Predictions of a model fitted to DFT for possibly hypothetical materials (not simulated directly)

## Li2CaGe2 (I4/mmm, No. 139)
ML-r2SCAN results
resistivity ρ at 300 K: 23.4 μΩ cm

## Y(0001) in contact with B-terminated aluminium diboride-structured VB2(0001)
ML-r2SCAN+rVV10 results
remark: this method failed a lab check
W_sep: 4.85 J m-2

## Ge(110) covered by Ta3B4
ML-r2SCAN results
areal energy density of the interface: 1.61 J m-2

## Ni7Hf5GeAs3S2 (I4/mmm, No. 139)
ML-r2SCAN results
enthalpy of formation: -0.89 eV atom⁻¹